Estimates, from a fitted model

For each compound: ML-estimated band gap E_g [eV]; ML-estimated maximum zone-centre phonon frequency [meV]; ML-estimated volume per atom [Å³]
GaHg3N3 is 1.02, 84.2, 16.5
Ca0.84Sr0.16F2 is 10.96, 46.8, 13.9
HgIn0.06Ga1.94S4 is 2.87, 46.9, 22
HgCuAs3S6 is 1.45, 49.5, 22
ZnGa4Sb4Se is 0.91, 30.7, 27
Sr2Sc0.9Al0.1SbO6 is 3.93, 98.1, 12.9
InLiB14 is 1.69, 137, 8.2
Hf0.04Zr0.96Br3.23 is 0.95, 33.4, 31
V4Rb2O9 is 0.73, 118, 15.2
Bi1.3Sb0.7Te3 is 0.15, 18.2, 33
HgBr0.9Cl0.1 is 2.66, 29.9, 30
AgRhSn0.92Ge0.08S4 is 1.15, 47.2, 19.7
MgCa2N2 is 2.44, 69.9, 16.0
In0.7Ga0.3Bi0.0318As0.9682 is 0.49, 30.1, 27
Hg3O2I2 is 2.21, 66.9, 25
Na2BaSiS4 is 4.24, 67.0, 24
Bi0.4Sb1.6Te2Se is 0.26, 21.1, 31
Rb8SrSn2Br2Cl12 is 3.95, 28.7, 34
HgAlSbS (R3m) is 0.93, 50.0, 26
TlLaSiO4 is 4.15, 116, 15.8
Ti0.05Mg0.95I2 is 3.60, 32.6, 35
SnI2O6F1.84Cl0.16 is 3.85, 103, 15.6
Na2In2GeSe5.6O0.4 is 2.47, 51.4, 28
Nd3K3Si2Te10 is 1.48, 40.8, 35
Sr2AlSbSe5 is 2.03, 44.7, 27
Ba4Sm4Ga2Sn2O17 is 4.26, 85.8, 14.9
Sn3MnLi2O8 is 2.74, 88.4, 11.4
KGe2F7 is 6.20, 79.6, 15.3
Li2K3C3N3O4 (P-1) is 4.99, 235, 14.3
YbLiS2 is 2.70, 38.7, 19.6
DyH3 (P-3c1) is 2.54, 189, 9.6
AgCrSe1.96S0.04 is 0.51, 35.4, 21